Estimated by a model fitted to DFT

* film of MnPt(101) on V(110): ML-r2SCAN+rVV10 work of separation per unit area 4.82 J/m²
* film of Th(100) on TlCl(110): ML-r2SCAN+rVV10 (remark: this method failed a lab check: work of separation) work of separation per unit area 1.12 J/m²
* film of Ag(100) on PbF<sub>2</sub>(110): ML-r2SCAN+rVV10 (remark: this method failed a lab check: work of separation) work of separation per unit area 0.53 J/m²
* film of Zr(10-10) on Ag<sub>2</sub>F(10-10): ML-r2SCAN+rVV10 work of separation per unit area 3.97 J/m²
* Fm-3m Co2FeAl(100) on Cmce KO(111): ML-r2SCAN+rVV10 (remark: this method failed a lab check: work of separation) work of separation per unit area 0.39 J/m²
* P-6m2 WC(11-20) on Pnma PdGe(011): ML-r2SCAN+rVV10 work of separation per unit area 2.64 J/m²
* cubic PbS(111)/rhombohedral RbLaS₂(0001) interface: ML-r2SCAN+rVV10 work of separation per unit area 0.91 J/m²
* Pm-3m FeNi3(111) on P-3m1 TiSe2(0001): ML-r2SCAN+rVV10 work of separation per unit area 1.45 J/m²